Surrogate-model predictions

At the ML-predicted r2SCAN+rVV10 level, Pa-3 PdAs2(100) on P63/mmc Co(10-10) shows a work of separation of 2.5 J/m².
At the ML-predicted r2SCAN+rVV10 level, P-43m Cu3TaSe4(110) on R-3m SrCN2(01-12) shows a work of separation of 0.7 J/m².
At the ML-predicted r2SCAN+rVV10 level, monoclinic Sr₂B₂O₅(101)/orthorhombic Gd₃GaO₆(110) shows a work of separation of 1.5 J/m².
According to ML-predicted r2SCAN+rVV10, cubic Laves phase ScNi₂(110)/fcc Pd(110) has a work of separation of 5 J/m².
According to ML-predicted r2SCAN+rVV10, Fm-3m Cu(110) on P4/nmm HfSiS(001) has a work of separation of 1.3 J/m².
At the ML-predicted r2SCAN+rVV10 level, the Cu₃Au(111)–MnP-structured NiSi(210) interface (remark: this method has passed no lab check, and failed one on pairs that react) shows a work of separation of 2.9 J/m².
According to ML-predicted r2SCAN+rVV10, tetragonal MnPd(001)/B2 TbMg(100) has a work of separation of 2.9 J/m².
According to ML-predicted r2SCAN+rVV10, P-AuBr(001)/cubic SrF₂(111) has a work of separation of 0.2 J/m².